Estimates, from a fitted model

# ML-estimated enthalpy of formation from the elements [eV per atom]; ML-estimated melting point [K]; ML-estimated Vickers hardness [GPa]; ML-estimated thermal conductivity [W/(cm K)]
Si2H9I5 -0.17, 313, 0.95, 0.0138
ZrN0.532C0.028 -1.46, 2547, 11.4, 0.178
Na2PdF6 -2.23, 786, 1.99, 0.0205
Mo2Fe 0.05, 1922, 9.4, 0.151
Mn0.95Ni0.05O -1.96, 1975, 4.92, 0.063
Ba3La4O9 -3.40, 2214, 4.95, 0.0139
RbHgBr3 -1.19, 611, 0.407, 0.00382
NdO3 (Pm-3m, No. 221) -2.31, 1565, 4.88, 0.0300
DyRe3O12 -2.05, 1027, 3.81, 0.0243
Si2Pt -0.44, 1438, 10.3, 0.301
PRh -0.71, 1508, 8.0, 0.154
CeHfO4 -3.80, 2449, 10.7, 0.063
MgAg2O2 -1.30, 1404, 3.65, 0.0382
ScSb4 -0.41, 992, 2.20, 0.130
HoOs2 -0.31, 2667, 8.4, 0.105
ZrRuO4 -2.44, 1980, 14.1, 0.067
Ga3Pt -0.47, 900, 4.49, 0.150
Sc3Ga5O12 -2.90, 2039, 14.7, 0.081
MgMn3 -0.03, 1328, 4.91, 0.103
Tm2Ti7 -0.03, 1660, 2.25, 0.108
Sn16S7 -0.32, 777, 0.99, 0.072
K3NdSb2I12 -1.00, 724, 0.55, 0.00283
CuOsF6 -1.76, 707, 3.04, 0.0233
Cs2Fe 0.19, 510, 0.52, 0.0351